Surrogate-model predictions

Formula, Symmetry, Case, Functional, Migration barrier [eV]
AlN, P63mc, "Mn migration by the interstitial mechanism, wurtzite, charge +1", ML-HSE06, 2.62
polar orthorhombic HfO2, -, "Co interstitial migration, charge state +2", ML-predicted r2SCAN, 2.46
zinc-blende GaP, -, "Ta interstitial migration, charge state +2", surrogate HSE06, 1.75
zinc-blende ZnTe, -, "Te-vacancy-assisted migration of Te-site Se, charge state -2", surrogate r2SCAN, 2.21
rock-salt MgO, -, "O-vacancy-assisted migration of O-site Br, charge state +3", ML-r2SCAN, 2.7
diamond-cubic Ge, -, "Ge-vacancy-assisted migration of Ge-site Cr, charge state -1", ML-HSE06, 1.03
β-Si3N4, -, "N-vacancy-assisted migration of N-site I, charge state +1", estimated HSE06, 5.23
Ti, P63/mmc, "S migration by the vacancy mechanism, hcp, on Ti's site, paired with a vacancy of Ti", surrogate r2SCAN, 1.16
tetragonal ZrO2, -, "vanadium interstitial migration, charge state +5", ML-HSE06, 2.4
4H-SiC, -, "Si-vacancy-assisted migration of Si-site Cr, charge state +3", ML-estimated r2SCAN, 5
bulk 2H-WSe2, -, "S interstitial migration, charge state +2", surrogate r2SCAN, 1.17
garnet Y3Al5O12, -, "O-vacancy-assisted migration of O-site Se, charge state +2", ML-estimated HSE06, 2.14
zircon-type ZrSiO4, -, "Ag interstitial migration, charge state 0", ML-predicted r2SCAN, 0.07
GeO2, P3121, "N migration by the vacancy mechanism, α-quartz, on O's site, paired with a vacancy of O, charge +3", ML-estimated HSE06, 2.64
ZnO, P63mc, "In migration by the vacancy mechanism, wurtzite, on Zn's site, paired with a vacancy of Zn, charge -1", ML-estimated HSE06, 1.24
zinc-blende ZnS, -, "Si interstitial migration, charge state +4", ML-r2SCAN, 2.08
zinc-blende BAs, -, "Pt interstitial migration, charge state +2", estimated HSE06, 1.79
bixbyite Sc2O3, -, "Ge interstitial migration, charge state +2", surrogate r2SCAN, 1.64
diamond-cubic C, -, "C-vacancy-assisted migration of C-site K, charge state +1", estimated r2SCAN, 8.29
rhombohedral LiTaO3, -, "I interstitial migration, charge state +1", estimated HSE06, 1.19
rhombohedral LaAlO3, -, "I interstitial migration, charge state -1", surrogate r2SCAN, 1.29